Estimates, from a fitted model

Columns: ML-estimated atomic volume [Å³]; ML-estimated bulk modulus [GPa]; ML-estimated formation enthalpy [eV/atom]
RbInS2O6 (Pnma), 15.93 28 -1.69
CaSiP2O8, 11.07 90 -2.94
Mn₀.₆₁Fe₀.₃₉, 12.17 120 -0.04
Sn₇Se₈, 26.8 32 -0.45
BiCs₉H₂O₅F₃, 26.0 20 -1.82
RuLi₃O₂, 10.12 80 -1.58
CsGe12Na2O30Sc3 (P6/mcc), 13.86 100 -2.32
Fe₅Ca₂LiSi₈O₂₄, 11.22 120 -2.78
K₃.₁₂Na₀.₈₈Nb₁₁Al₂O₂₀F, 12.67 150 -2.65
ReCoPH₄O₃ (Pbca, #61), 10.31 46 -1.00
LiYS2, 20.5 50 -2.12
Ir₂YGe₂, 17.27 160 -0.80
InIrB₂O₆, 9.85 190 -2.01
Mn₂Ge₃PbO₉, 12.93 100 -1.89
TmSbO₄, 12.36 170 -2.72
In₂Y₄Ca₄S₁₃, 23.8 63 -2.06
Ba3O2Se9, 27.9 26 -1.20
H6C9BO2, 10.43 12 -0.21
Tl₄GeS₃, 26.9 23 -0.35
Co₃Ti₅, 14.29 150 -0.31
CoGePHO₅ (P2₁2₁2₁, #19), 11.18 70 -1.82
RhAlLu, 18.24 120 -0.92
RuLaSr₂S₆, 22.8 60 -1.71
Sc₃GdB₄O₁₂, 10.74 160 -3.37